Surrogate-model predictions

Compound  Theory  Remark  Work of separation [J/m²]
cubic FeCo (110)/monoclinic LaNbO4 (22-1) interface  estimated r2SCAN+rVV10  this method failed a lab check: work of separation  1.28